Surrogate-model predictions

Calculations on the trigonal PtS2(0001)/rhombohedral YOF(0001) interface with ML-estimated r2SCAN+rVV10 yield a work of interfacial separation of 0.27 J/m2.
With ML-estimated r2SCAN+rVV10, we obtain for the hexagonal NbN(10-10)/body-centered tetragonal In(001) interface a work of interfacial separation of 1.33 J/m2.
With ML-estimated r2SCAN+rVV10, we obtain for the Pu2C3-type Y2C3(100)/cubic ZnSe(100) interface (remark: this method failed a lab check: work of separation) a work of interfacial separation of 1.78 J/m2.
With ML-estimated r2SCAN+rVV10, we obtain for the cubic Pd3Sn(100)/hexagonal InGaO3(0001) interface (remark: this method failed a lab check: work of separation) a work of interfacial separation of 1.22 J/m2.
With ML-estimated r2SCAN+rVV10, we obtain for P21/c Co2Al9(101) on Pm-3n Mo3Ge(111) a work of interfacial separation of 4.1 J/m2.
Calculations on the hexagonal Zr5Al3C(10-10)/monoclinic Pt3Si(10-1) interface with ML-estimated r2SCAN+rVV10 yield a work of interfacial separation of 4.38 J/m2.
Calculations on Pnnm FeSe2(101) on I-42d CuInS2(101) with ML-estimated r2SCAN+rVV10 yield a work of interfacial separation of 0.58 J/m2.
Calculations on the cubic HoTl(100)/rhombohedral CuRhO2(01-12) interface with ML-estimated r2SCAN+rVV10 (remark: this method failed a lab check: work of separation) yield a work of interfacial separation of 3.86 J/m2.
With ML-estimated r2SCAN+rVV10, we obtain for the AuCu3-type TmIn3(100)/orthorhombic AlO2H(100) interface (remark: this method failed a lab check: work of separation) a work of interfacial separation of 0.81 J/m2.
With ML-estimated r2SCAN+rVV10, we obtain for the L21 Co2MnAl(100)/orthorhombic SrNbO3(010) interface a work of interfacial separation of 3.49 J/m2.
With ML-estimated r2SCAN+rVV10, we obtain for Zr(0001) on C-ended Ti3AlC(001) (antiperovskite structure) (remark: this method has passed no lab check, and failed one on pairs that react) a work of separation (WoS) of 3.75 J/m2.
With ML-estimated r2SCAN+rVV10, we obtain for the hexagonal NbAu2(10-11)/monoclinic Ir4Si5(001) interface a work of interfacial separation of 3.1 J/m2.
With ML-estimated r2SCAN+rVV10, we obtain for TiAl(101) on MoN(10−10) (δ-MoN structure) (remark: this method has passed no lab check, and failed one on pairs that react) a work of separation (WoS) of 3.42 J/m2.
Calculations on the tetragonal TaTe4(100)/tetragonal Hf2Si(001) interface with ML-estimated r2SCAN+rVV10 yield a work of interfacial separation of 3.02 J/m2.
Calculations on the cubic Rb2Se(111)/tetragonal MnF2(101) interface with ML-estimated r2SCAN+rVV10 yield a work of interfacial separation of 0.67 J/m2.
With ML-estimated r2SCAN+rVV10, we obtain for the orthorhombic ScGe2(010)/C15 NdPt2(100) interface a work of interfacial separation of 3.35 J/m2.
Calculations on the hexagonal VB2(10-12)/orthorhombic Na3AgO2(110) interface with ML-estimated r2SCAN+rVV10 (remark: this method failed a lab check: work of separation) yield a work of interfacial separation of 2.36 J/m2.
Calculations on the rhombohedral LaAlO3(10-11)/hexagonal MoTe2(0001) interface with ML-estimated r2SCAN+rVV10 yield a work of interfacial separation of 0.28 J/m2.
Calculations on a Mg(0001) coating on YB2(10−11) with ML-estimated r2SCAN+rVV10 (remark: this method has passed no lab check, and failed one on pairs that react) yield a work of separation (WoS) of 1.64 J/m2.
With ML-estimated r2SCAN+rVV10, we obtain for the tetragonal WSi2(001)/hexagonal AuSn(10-10) interface a work of interfacial separation of 1.86 J/m2.
With ML-estimated r2SCAN+rVV10, we obtain for the hexagonal MgTe(10-10)/scheelite CaWO4(001) interface a work of interfacial separation of 0.45 J/m2.
Calculations on the orthorhombic perovskite NaMgF3(001)/tetragonal Si3Ge(112) [diamond structure (110)] interface with ML-estimated r2SCAN+rVV10 yield a work of interfacial separation of 0.96 J/m2.
Calculations on P6/mmm LaZn5(11-21) on Pbcn Mo2C(010) with ML-estimated r2SCAN+rVV10 yield a work of interfacial separation of 3.49 J/m2.
Calculations on the tetragonal Hf5Te4(110)/monoclinic Cu2GeS3(010) interface with ML-estimated r2SCAN+rVV10 (remark: this method failed a lab check: work of separation) yield a work of interfacial separation of 1.04 J/m2.
Calculations on Pm-3m LaCd(100) on C2/m AlNbO4(001) with ML-estimated r2SCAN+rVV10 (remark: this method failed a lab check: work of separation) yield a work of interfacial separation of 1.22 J/m2.
Calculations on an AgMg(110) coating on baddeleyite-type HfO2(001) with ML-estimated r2SCAN+rVV10 (remark: this method failed a lab check: a work of adhesion's change between two substrates) yield a work of separation (WoS) of 1.19 J/m2.
With ML-estimated r2SCAN+rVV10, we obtain for the orthorhombic CoGe2(201)/AlB2-type YSi2(10-11) interface a work of interfacial separation of 2.03 J/m2.
With ML-estimated r2SCAN+rVV10, we obtain for a Be(0001) coating on PdCoO2(01−12) (remark: this method has passed no lab check, and failed one on pairs that react) a work of separation (WoS) of 2.85 J/m2.
Calculations on the trigonal ZrSe2(0001)/hexagonal InGaO3(0001) interface with ML-estimated r2SCAN+rVV10 yield a work of interfacial separation of 0.25 J/m2.
With ML-estimated r2SCAN+rVV10, we obtain for the rhombohedral CdCN2(01-12)/cubic PbSe(110) interface a work of interfacial separation of 0.49 J/m2.
With ML-estimated r2SCAN+rVV10, we obtain for Pm-3m LaMg(110) on Pm-3n Mo3Si(110) a work of interfacial separation of 2.98 J/m2.
Calculations on the orthorhombic BaAg2(011)/tetragonal Nb3B2(100) interface with ML-estimated r2SCAN+rVV10 yield a work of interfacial separation of 2.03 J/m2.